ML-r2SCAN shifted to the HSE06 gap + SOC gives intermetallic Rb$_{5}$AuPb$_{8}$ (P1, #1) a photon energy at which the direct absorption coefficient reaches 1 μm⁻¹ of 0.50 eV. ML-r2SCAN shifted to the HSE06 gap predicts that K$_{3}$AsO$_{4}$ (Pmn2$_{1}$, #31) has a photon energy at which the direct absorption coefficient reaches 1 μm⁻¹ of 6.06 eV. ML-r2SCAN+U+rVV10 shifted to the HSE06 gap predicts that C2H9CoNO7As2 (P-1) has a photon energy at which the direct absorption coefficient reaches 1 μm⁻¹ of 5.15 eV. ML-r2SCAN shifted to the HSE06 gap predicts that Cr$_{5}$Ga$_{5}$Se$_{9}$S$_{6}$ (C222$_{1}$, #20) has a photon energy at which the direct absorption coefficient reaches 1 μm⁻¹ of 1.58 eV. ML-r2SCAN+rVV10 shifted to the HSE06 gap gives TmSeCl (Pnma, #62) a photon energy at which the direct absorption coefficient reaches 1 μm⁻¹ of 3.94 eV. ML-r2SCAN shifted to the HSE06 gap predicts that LaWO$_{4}$Cl (C2/m, #12) has a photon energy at which the direct absorption coefficient reaches 1 μm⁻¹ of 5.33 eV. ML-r2SCAN+rVV10 shifted to the HSE06 gap predicts that C7H8BrN3O4 (Cc) has a photon energy at which the direct absorption coefficient reaches 1 μm⁻¹ of 3.44 eV. ML-r2SCAN shifted to the HSE06 gap predicts that AlIn3GaN5 (Pnnm) has a photon energy at which the direct absorption coefficient reaches 1 μm⁻¹ of 1.77 eV. ML-r2SCAN+rVV10 shifted to the HSE06 gap predicts that Mg$_{3}$SbP (R3m, #160) has a photon energy at which the direct absorption coefficient reaches 1 μm⁻¹ of 1.92 eV. ML-r2SCAN+rVV10 shifted to the HSE06 gap gives K$_{10}$Y$_{3}$ZrS$_{2}$F$_{19}$ (Pmc2$_{1}$, #26) a photon energy at which the direct absorption coefficient reaches 1 μm⁻¹ of 4.69 eV. ML-r2SCAN+U+rVV10 shifted to the HSE06 gap gives In$_{14}$H$_{20}$MnN$_{2}$O$_{14}$ (P$\bar{1}$, #2) a photon energy at which the direct absorption coefficient reaches 1 μm⁻¹ of 2.64 eV. ML-r2SCAN+rVV10 shifted to the HSE06 gap gives Ba$_{2}$SrCaO$_{4}$ (barium strontium calcium oxide) (P2/m, #10) a photon energy at which the direct absorption coefficient reaches 1 μm⁻¹ of 4.01 eV. ML-r2SCAN shifted to the HSE06 gap + SOC predicts that Rb$_{2}$Pa$_{2}$O$_{5}$F$_{2}$ (I4/mmm, #139) has a photon energy at which the direct absorption coefficient reaches 1 μm⁻¹ of 4.91 eV. ML-r2SCAN shifted to the HSE06 gap gives RbAg$_{4}$F$_{5}$ (rubidium silver fluoride) (I4/m, #87) a photon energy at which the direct absorption coefficient reaches 1 μm⁻¹ of 2.57 eV. ML-r2SCAN shifted to the HSE06 gap predicts that Te$_{11}$MoO$_{36}$ (Pmmm, #47) has a photon energy at which the direct absorption coefficient reaches 1 μm⁻¹ of 3.29 eV. ML-r2SCAN shifted to the HSE06 gap predicts that Pb7MgZr8O24 (P1) has a photon energy at which the direct absorption coefficient reaches 1 μm⁻¹ of 3.99 eV. ML-r2SCAN shifted to the HSE06 gap gives Ba2CaMg3F12 (R-3m) a photon energy at which the direct absorption coefficient reaches 1 μm⁻¹ of 9.20 eV. ML-r2SCAN shifted to the HSE06 gap gives K$_{4}$TlY$_{3}$O$_{8}$ (potassium thallium yttrium oxide) (R$\bar{3}$m, #166) a photon energy at which the direct absorption coefficient reaches 1 μm⁻¹ of 3.45 eV. ML-r2SCAN+rVV10 shifted to the HSE06 gap predicts that K$_{3}$La$_{2}$AcSe$_{6}$ (potassium lanthanum actinium selenide) (C2/m, #12) has a photon energy at which the direct absorption coefficient reaches 1 μm⁻¹ of 3.45 eV. ML-r2SCAN+rVV10 shifted to the HSE06 gap predicts that Cs$_{2}$CuCl$_{3}$ (cesium copper chloride) (C2/c, #15) has a photon energy at which the direct absorption coefficient reaches 1 μm⁻¹ of 4.43 eV. ML-r2SCAN+rVV10 shifted to the HSE06 gap predicts that AlGa$_{4}$Bi$_{3}$Te$_{9}$Se$_{3}$ (P$\bar{1}$, #2) has a photon energy at which the direct absorption coefficient reaches 1 μm⁻¹ of 1.71 eV. ML-r2SCAN+U shifted to the HSE06 gap gives Ba$_{2}$TlCrNi$_{3}$F$_{14}$ (P$\bar{4}$2$_{1}$c, #114) a photon energy at which the direct absorption coefficient reaches 1 μm⁻¹ of 4.29 eV. ML-r2SCAN+rVV10 shifted to the HSE06 gap gives Sr$_{4}$GeI$_{4}$ (C2/m, #12) a photon energy at which the direct absorption coefficient reaches 1 μm⁻¹ of 1.10 eV. ML-r2SCAN+rVV10 shifted to the HSE06 gap gives C$_{8}$H$_{16}$N$_{2}$O$_{3}$ (P$\bar{1}$, #2) a photon energy at which the direct absorption coefficient reaches 1 μm⁻¹ of 6.41 eV.